Surrogate-model predictions

thorium monoselenide (100) (Fm-3m)/Ag$_2$BaS$_2$(10-11) (P-3m1) stack by surrogate r²SCAN+rVV10 (remark: this method failed a lab check: work of separation) → ideal work of separation (W$_{sep}$) 0.86 J/m2
Fm-3m Co2MnGa(110) on Cmcm YSi(001) by surrogate r²SCAN+rVV10 → ideal work of separation (W$_{sep}$) 2.76 J/m2
Fm-3m Co2FeAl(100) on P-3m1 Ni2In3(01-11) by surrogate r²SCAN+rVV10 → ideal work of separation (W$_{sep}$) 2.73 J/m2
tantalum arsenide (001) (I4$_1$md)/lead(100) (Fm-3m) stack by surrogate r²SCAN+rVV10 → ideal work of separation (W$_{sep}$) 0.9 J/m2
TmTl(110) (Pm-3m)/aluminum(100) (Fm-3m) stack by surrogate r²SCAN+rVV10 → ideal work of separation (W$_{sep}$) 1.88 J/m2
PaIr$_3$(100) (Pm-3m)/PrPt$_2$(111) (Fd-3m) stack by surrogate r²SCAN+rVV10 → ideal work of separation (W$_{sep}$) 4.48 J/m2
Al$_3$Sc(111) coating on Y-terminated yttrium diboride (0001) (aluminium diboride structure) by surrogate r²SCAN+rVV10 (remark: this method has passed no lab check, and failed one on pairs that react) → separation work 2.3 J/m2
Nb$_2$AlC(0001) (P6$_3$/mmc)/tantalum diboride (10-11) (P6/mmm) stack by surrogate r²SCAN+rVV10 → ideal work of separation (W$_{sep}$) 4.97 J/m2
ruthenium monosilicide (100) (P2$_1$3)/yttrium pyrogermanate (001) (P4$_3$2$_1$2) stack by surrogate r²SCAN+rVV10 → ideal work of separation (W$_{sep}$) 1.08 J/m2
tantalum monoboride (111) (Cmcm)/indium(110) (I4/mmm) stack by surrogate r²SCAN+rVV10 → ideal work of separation (W$_{sep}$) 2.4 J/m2
RbO(011) (Immm)/cadmium diphosphide (100) (Pna2$_1$) stack by surrogate r²SCAN+rVV10 → ideal work of separation (W$_{sep}$) 0.36 J/m2
Pn-3m Cu2O(111) on Cmcm InVO4(010) by surrogate r²SCAN+rVV10 → ideal work of separation (W$_{sep}$) 1.16 J/m2
MnIr(101) (P4/mmm)/TaIr$_3$(100) (Pm-3m) stack by surrogate r²SCAN+rVV10 → ideal work of separation (W$_{sep}$) 5.27 J/m2
indium(101) (I4/mmm)/magnesium niobate (100) (Pbcn) stack by surrogate r²SCAN+rVV10 (remark: this method failed a lab check: work of separation) → ideal work of separation (W$_{sep}$) 0.85 J/m2
AlGaAs$_2$(100) (P-4m2) [zincblende (110)]/cadmium sulfide (100) (F-43m) stack by surrogate r²SCAN+rVV10 → ideal work of separation (W$_{sep}$) 1.25 J/m2
palladium diarsenide (111) (Pa-3)/CuPN$_2$(100) (I-42d) stack by surrogate r²SCAN+rVV10 (remark: this method failed a lab check: work of separation) → ideal work of separation (W$_{sep}$) 2.09 J/m2
vanadium(110) coating on Zr-terminated strontium zirconate (010) (orthorhombic perovskite structure) by surrogate r²SCAN+rVV10 (remark: this method failed a lab check: a work of adhesion's change between two substrates) → separation work 2.1 J/m2
P-6m2 ZrTe(10-10) on Cmcm ZrSi2(010) by surrogate r²SCAN+rVV10 → ideal work of separation (W$_{sep}$) 2.05 J/m2
Nb$_5$B$_6$(010) (Cmmm)/lead titanate (100) (P4mm) stack by surrogate r²SCAN+rVV10 (remark: this method failed a lab check: work of separation) → ideal work of separation (W$_{sep}$) 2.94 J/m2
SrAg$_5$(10-10) (P6/mmm)/CaGa$_4$O$_7$(100) (C2/c) stack by surrogate r²SCAN+rVV10 (remark: this method failed a lab check: work of separation) → ideal work of separation (W$_{sep}$) 2.16 J/m2
Fddd TiSi2(111) on P4/mmm TaRu(101) by surrogate r²SCAN+rVV10 → ideal work of separation (W$_{sep}$) 3.79 J/m2
hafnium(10-10) (P6$_3$/mmc)/CaZnF$_4$(101) (I4$_1$/a) stack by surrogate r²SCAN+rVV10 (remark: this method failed a lab check: work of separation) → ideal work of separation (W$_{sep}$) 3.24 J/m2
indium(110) (I4/mmm)/potassium hexachloroplatinate (111) (Fm-3m) stack by surrogate r²SCAN+rVV10 (remark: this method failed a lab check: work of separation) → ideal work of separation (W$_{sep}$) 0.38 J/m2
copper monotelluride (001) (Pmmn)/yttrium orthosilicate (11-1) (C2/c) stack by surrogate r²SCAN+rVV10 (remark: this method failed a lab check: work of separation) → ideal work of separation (W$_{sep}$) 0.37 J/m2